A fitted model's guesses for known or invented materials (not first-principles results).

Crystal, Space group, Theory, Result
HfBaCuZn, F-43m, ML-DFT (r2SCAN), reflectivity (550 nm) 45.5 %
LaMg₂Sb₂, No. 164, ML-DFT (r2SCAN), "ε″ (interband, 3 eV) 12.6"